{"formula": "a-S-Ge-Se (33 at.% Ge and 23 at.% Se, balance S)", "xc": "ML-DFT-r2SCAN", "remark": "a learned potential made the glass", "static dielectric constant ε0": 6.66}
{"formula": "a-Te-Sb-Ge (41 at.% Sb and 16 at.% Ge, balance Te)", "xc": "ML-DFT-r2SCAN", "remark": "a learned potential made the glass", "static dielectric constant ε0": 41.8}
{"formula": "a-Sn-Zr-Zn-Ga-O (cation ratio Sn:Zr:Zn:Ga = 69:14:10:7)", "xc": "ML-DFT-r2SCAN", "remark": "a learned potential made the glass", "static dielectric constant ε0": 15.4}
{"formula": "a-Mg29.9Al21.7O20.3N28.1", "xc": "ML-DFT-r2SCAN", "remark": "a learned potential made the glass", "static dielectric constant ε0": 10.6}
{"formula": "a-Te-Se-Ge-In (26 at.% Se, 20 at.% Ge and 17 at.% In, balance Te)", "xc": "ML-DFT-r2SCAN", "remark": "a learned potential made the glass", "static dielectric constant ε0": 21.2}
{"formula": "a-Ge-Se-Ga (35 at.% Se and 29 at.% Ga, balance Ge)", "xc": "ML-DFT-r2SCAN", "remark": "a learned potential made the glass", "static dielectric constant ε0": 16.9}
{"formula": "a-In-Mg-Si-O (cation ratio In:Mg:Si = 60:27:13)", "xc": "ML-DFT-r2SCAN", "remark": "a learned potential made the glass", "static dielectric constant ε0": 13.1}
{"formula": "a-Se-S-Ge-Ag (40 at.% S, 11 at.% Ge and 5 at.% Ag, balance Se)", "xc": "ML-DFT-r2SCAN", "remark": "a learned potential made the glass", "static dielectric constant ε0": 8.8}
{"formula": "a-Sb-Se-Si-Cu (31 at.% Se, 21 at.% Si and 7 at.% Cu, balance Sb)", "xc": "ML-DFT-r2SCAN", "remark": "a learned potential made the glass", "static dielectric constant ε0": 20.4}
{"formula": "a-S-In (27 at.% In, balance S)", "xc": "ML-DFT-r2SCAN", "remark": "a learned potential made the glass", "static dielectric constant ε0": 13.1}
{"formula": "a-Ti-Ge-B-O (cation ratio Ti:Ge:B = 88:8:4)", "xc": "ML-DFT-r2SCAN", "remark": "a learned potential made the glass", "static dielectric constant ε0": 26.8}
{"formula": "a-Ti-Ga-Ge-O (cation ratio Ti:Ga:Ge = 50:28:22)", "xc": "ML-DFT-r2SCAN", "remark": "a learned potential made the glass", "static dielectric constant ε0": 16.2}
{"formula": "a-Sn-Zn-W-O (cation ratio Sn:Zn:W = 74:13:13)", "xc": "ML-DFT-r2SCAN", "remark": "a learned potential made the glass", "static dielectric constant ε0": 14.8}
{"formula": "amorphous As6Se71S23", "xc": "ML-DFT-r2SCAN", "remark": "a learned potential made the glass", "static dielectric constant ε0": 7.27}
{"formula": "a-Al-Sn-Y-O (cation ratio Al:Sn:Y = 45:36:19)", "xc": "ML-DFT-r2SCAN", "remark": "a learned potential made the glass", "static dielectric constant ε0": 13.0}
{"formula": "amorphous Zr57Hf23Pd20 oxide", "xc": "ML-DFT-r2SCAN", "remark": "a learned potential made the glass", "static dielectric constant ε0": 21.4}
{"formula": "a-Se-Te-Mg-As (28 at.% Te, 24 at.% Mg and 5 at.% As, balance Se)", "xc": "ML-DFT-r2SCAN", "remark": "a learned potential made the glass", "static dielectric constant ε0": 17.1}
{"formula": "a-(B0.71Sc0.29)2O3", "xc": "ML-DFT-r2SCAN", "remark": "a learned potential made the glass", "static dielectric constant ε0": 7.43}
{"formula": "amorphous Zr73Ni27 oxynitride with 15% N", "xc": "ML-DFT-r2SCAN", "remark": "a learned potential made the glass", "static dielectric constant ε0": 23.6}
{"formula": "amorphous Al41Se25B19Sn15 oxide", "xc": "ML-DFT-r2SCAN", "remark": "a learned potential made the glass", "static dielectric constant ε0": 8.0}
{"formula": "a-Si-Y-B-O (cation ratio Si:Y:B = 69:17:14)", "xc": "ML-DFT-r2SCAN", "remark": "a learned potential made the glass", "static dielectric constant ε0": 5.70}
{"formula": "a-Si19.7B17.4O57.9N5", "xc": "ML-DFT-r2SCAN", "remark": "a learned potential made the glass", "static dielectric constant ε0": 3.80}
{"formula": "a-Zn-W-Ge-Ga-O (cation ratio Zn:W:Ge:Ga = 58:31:6:5)", "xc": "ML-DFT-r2SCAN", "remark": "a learned potential made the glass", "static dielectric constant ε0": 11.7}
{"formula": "a-Se-Te-Ag (29 at.% Te and 11 at.% Ag, balance Se)", "xc": "ML-DFT-r2SCAN", "remark": "a learned potential made the glass", "static dielectric constant ε0": 24.5}